# Predictions of a model fitted to DFT (not calculations)

HfTa/amorphous HfO2 stack, with 7 interfacial O atoms per nm² by ML-DFT-r2SCAN (remark: a learned potential made the glass) → work of separation W_sep without relaxation 3.09 J/m2
Au3Tc/amorphous HfO2 stack by ML-DFT-r2SCAN (remark: a learned potential made the glass) → work of separation W_sep without relaxation 0.79 J/m2
WCd/amorphous HfO2 stack by ML-DFT-r2SCAN (remark: a learned potential made the glass) → work of separation W_sep without relaxation 0.82 J/m2
crystalline IrZn on amorphous Al2O3 by ML-DFT-r2SCAN (remark: a learned potential made the glass) → work of separation W_sep without relaxation 1.41 J/m2
MgTi on amorphous HfO2 with 4.5 O/nm² between them by ML-DFT-r2SCAN (remark: a learned potential made the glass) → work of separation W_sep without relaxation 3.32 J/m2
Ta3Mg on amorphous ZrO2 by ML-DFT-r2SCAN (remark: a learned potential made the glass) → work of separation W_sep without relaxation 2.51 J/m2
largely disordered CdPt/amorphous Al2O3 stack, with 4.5 interfacial O atoms per nm² by ML-DFT-r2SCAN (remark: a learned potential made the glass) → work of separation W_sep without relaxation 2.80 J/m2
crystalline Os3HfC4/amorphous Al2O3 stack by ML-DFT-r2SCAN (remark: a learned potential made the glass) → work of separation W_sep without relaxation 1.47 J/m2
crystalline Ta3Be/amorphous HfO2 stack by ML-DFT-r2SCAN (remark: a learned potential made the glass) → work of separation W_sep without relaxation 3.59 J/m2
ScW on amorphous ZrO2 by ML-DFT-r2SCAN (remark: a learned potential made the glass) → work of separation W_sep without relaxation 4.34 J/m2
crystalline Ru3Ti/amorphous ZrO2 stack, with 2 interfacial O atoms per nm² by ML-DFT-r2SCAN (remark: a learned potential made the glass) → work of separation W_sep without relaxation 3.38 J/m2
Fe3Mg/amorphous SiO2 stack by ML-DFT-r2SCAN (remark: a learned potential made the glass) → work of separation W_sep without relaxation 1.39 J/m2
IrSb/amorphous HfSiO4 stack by ML-DFT-r2SCAN (remark: a learned potential made the glass) → work of separation W_sep without relaxation 0.08 J/m2
Ta3Y/amorphous Al2O3 stack, with 2 interfacial O atoms per nm² by ML-DFT-r2SCAN (remark: a learned potential made the glass) → work of separation W_sep without relaxation 3.24 J/m2
MgLa/amorphous ZrO2 stack by ML-DFT-r2SCAN (remark: a learned potential made the glass) → work of separation W_sep without relaxation 3.18 J/m2
crystalline WTaN2/amorphous Al2O3 stack, with 7 interfacial O atoms per nm² by ML-DFT-r2SCAN (remark: a learned potential made the glass) → work of separation W_sep without relaxation 3.60 J/m2